Estimates for ideal, clean interfaces

Calculations on a film of trigonal Li2ZrF6(10-10) on rhombohedral Ba3As2O8(01-12) with ML-estimated r²SCAN+rVV10 yield a work of separation of 0.59 J m⁻².

Calculations on P4/mmm MnIr(110) on Pm-3m Ba3SnO(110) with ML-estimated r²SCAN+rVV10 yield a work of separation of 1.48 J m⁻².

Calculations on a film of orthorhombic Ag3PS4(100) on cubic Li2AgSb(110) with ML-estimated r²SCAN+rVV10 yield a work of separation of 0.99 J m⁻².

Calculations on a film of cubic LaRh2(100) on cubic Nb3Au(111) with ML-estimated r²SCAN+rVV10 yield a work of separation of 3.99 J m⁻².

Calculations on P21/m ZrTe3(001) on Fm-3m TbAs(100) with ML-estimated r²SCAN+rVV10 yield a work of separation of 0.52 J m⁻².

With ML-estimated r²SCAN+rVV10, we obtain for P63/mmc SrCuAs(0001) on P-3m1 MgO2H2(0001) a work of separation of 0.78 J m⁻².

Calculations on Fm-3m La(100) on C2/c LaNbO4(110) with ML-estimated r²SCAN+rVV10 (remark: this method failed a lab check: work of separation) yield a work of separation of 1.23 J m⁻².

Calculations on a film of tetragonal Pt3Ge(112) on hexagonal TiB2(0001) with ML-estimated r²SCAN+rVV10 yield a work of separation of 5.69 J m⁻².

Calculations on a film of hexagonal Ti(10-10) on cubic Cr3Si(100) with ML-estimated r²SCAN+rVV10 yield a work of separation of 5.09 J m⁻².

Calculations on a film of tetragonal MnIr(110) on cubic Ir(100) with ML-estimated r²SCAN+rVV10 yield a work of separation of 5.64 J m⁻².

With ML-estimated r²SCAN+rVV10, we obtain for a film of hexagonal La(0001) on cubic Pd(100) a work of separation of 4.33 J m⁻².

Calculations on a film of cubic TbAs(100) on tetragonal BaHI(001) with ML-estimated r²SCAN+rVV10 (remark: this method failed a lab check: work of separation) yield a work of separation of 0.3 J m⁻².

With ML-estimated r²SCAN+rVV10, we obtain for KCl(110) (rock salt type) covered by Al(001) (remark: this method failed a lab check: a work of adhesion's change between two substrates) a work of separation of 0.33 J m⁻².

With ML-estimated r²SCAN+rVV10, we obtain for a film of hexagonal Nd(0001) on orthorhombic Ba2In2O5(100) (remark: this method failed a lab check: work of separation) a work of separation of 3.69 J m⁻².

Calculations on a film of cubic Ta(110) on cubic PtAl(111) with ML-estimated r²SCAN+rVV10 yield a work of separation of 4.41 J m⁻².

Calculations on a film of orthorhombic Ir2Si(001) on cubic ScPtSb(110) with ML-estimated r²SCAN+rVV10 (remark: this method failed a lab check: work of separation) yield a work of separation of 2.74 J m⁻².

With ML-estimated r²SCAN+rVV10, we obtain for a film of tetragonal V3B2(201) on orthorhombic CaZrO3(001) (remark: this method failed a lab check: work of separation) a work of separation of 2.62 J m⁻².

With ML-estimated r²SCAN+rVV10, we obtain for a film of tetragonal Ti4O5(100) on rhombohedral TlErS2(0001) (remark: this method failed a lab check: work of separation) a work of separation of 1.23 J m⁻².

Calculations on I4/mmm In(101) on R3m NiS(02-21) with ML-estimated r²SCAN+rVV10 yield a work of separation of 1.24 J m⁻².

With ML-estimated r²SCAN+rVV10, we obtain for Pm-3m FeCo(110) on P-3m1 SrZn2P2(0001) (remark: this method failed a lab check: work of separation) a work of separation of 2.33 J m⁻².

With ML-estimated r²SCAN+rVV10, we obtain for a film of tetragonal ZnF2(101) on cubic Li2O(111) a work of separation of 0.62 J m⁻².

With ML-estimated r²SCAN+rVV10, we obtain for Co(0001) on Sc-ended ScB2(11−21) (aluminium diboride structure) (remark: this method has passed no lab check, and failed one on pairs that react) a work of separation of 2.76 J m⁻².

With ML-estimated r²SCAN+rVV10, we obtain for P-4m2 Si3Ge(112) [diamond structure (110)] on P-43m Cu3TaS4(110) a work of separation of 1.16 J m⁻².

Calculations on P4/mmm MnIr(101) on Cmcm ScSi(001) with ML-estimated r²SCAN+rVV10 yield a work of separation of 3.31 J m⁻².